According to ML-r2SCAN shifted to the HSE06 gap, F1 K1 P1 Rb1 S3 (space group P1) has a photon energy at which the direct absorption coefficient reaches 10 μm⁻¹ of 4.9 eV.
According to ML-DFT (r2SCAN), Ruddlesden–Popper Sr4Ti3O10 has a valence-band hole effective mass within the ab plane of 2.1 mₑ.
At the ML-DFT (r2SCAN) level, S3Al8 (space group Immm) shows a K of 76 GPa.
At the ML-DFT (r2SCAN) level, YOsO3 (space group Fm-3m) shows a Young's modulus of elasticity of 206 GPa.
At the ML-hybrid DFT (HSE06) level, K2 O7 Pa1 V2 (space group C2/m) shows a predicted minimum direct band gap of 1.3 eV.
According to ML-r2SCAN + SOC, C16H20Sn2 (space group P21/c) has a spin splitting ΔEVB of 0.0 meV.
At the ML-DFT (r2SCAN) level, Cs4Hf5O12 (space group I4/m) (at 300 K) shows a median lifetime of heat-carrying phonons of 11 ps.
At the ML-DFT (r2SCAN) level, Ba1 Ge3 O9 Si1 (space group P-6c2) shows a largest shear piezoelectric strain coefficient of 0.8 pC/N.